Estimates, from a fitted model

compound | ML-estimated total thermal conductivity [W/(cm K)]
Tl10As8S17: 0.0084
Hg2PdSe8V2: 0.0079
RbNd2HO3 (space group No. 71): 0.0165
TmCu2Si2: 0.500
DyAs5: 0.0213
CsLu(TeO4)2: 0.0247
N0.9Bi0.1: 0.0191
CoAgBr2Cl: 0.0066